Approximate values from a learned model for materials that may not exist (not first-principles results)

## C₁₀H₁₂Cl₂N₂ [P2₁/c]
ML-r2SCAN+rVV10 results
valence-band hole effective mass: 5 m0

## glassy Pb–Si–Se (5 at.% Pb, 57 at.% Si and 38 at.% Se)
ML-r2SCAN+rVV10 results
remark: a learned potential made the glass
Young's modulus (Y): 44 GPa

## LiTaInN₃ [P-42₁c]
an ML model of an optimally tuned hybrid results
predicted E_gap: 3.2 eV

## K₂PtCl₄F₂ [I4/mmm]
ML-r2SCAN results
bulk modulus K: 17 GPa

## K₂Li₂CeS₄ [C2/m]
ML-r2SCAN+rVV10 results
valence-band hole effective mass: 2.2 m0

## ZnAlPS [R3m], Al vacancy, in the growth that favours it most
ML-r2SCAN+rVV10 with HSE06 band edges results
remark: further charges may be stable
defect formation energy with EF halfway between the VBM and CBM: 3.6 eV

## Ca2Sb2O5 [Pnma]
ML-r2SCAN results
valence-band hole effective mass: 1.1 m0

## Mg₂Zr₃PbO₉ [P2₁/c], (100) surface
ML-r2SCAN results
ionisation energy: 5.6 eV